Estimates from a network trained on simulations for possibly hypothetical materials (not calculations).

- non-crystalline hafnium lutetium silicon oxynitride (Hf0.91Lu0.05Si0.04O0.79N0.79): ML-r2SCAN meta-GGA (remark: a learned potential made the glass) low-frequency dielectric constant 24.0